Formula  Symmetry  Case  Functional  Result
MgTiO3  I4/m  neutral O vacancy, O-rich  ML-r2SCAN+U  formation enthalpy 6.08 eV
rhombohedral H2Po2O3  R-3, rhombohedral  -  ML-r2SCAN+rVV10  estimated bandgap 2.51 eV